Estimates, from a fitted model

Table. ML-estimated energy of formation [eV/atom].
strontium vanadium oxide (SrVO4) is -2.8
Ba5Sb17P5O43 is -2.1
Ni12As5 is -0.31
Al12Si7C4 is -0.09
InBr2 is -0.9
sodium beryllium nitride (Na6Be8N11) (P-1) is -0.65
Tm2Cr12Te7S12 is -0.9
Zr5Al3 is -0.47
barium aluminum tantalum oxide (Ba4AlTaO8) is -3.3
B1 CeC is -0.48
lutetium manganese carbide (Lu4Mn4C7) (I4/mmm) is -0.44
InIr2 intermetallic is -0.06
yttrium boride (YB) is -0.55
potassium cerium rubidium chloride (KCeRb2Cl6) is -2.4
Cs2Lu3In3CO12 is -2.6
Zn6H3Rh7O18 is -1.3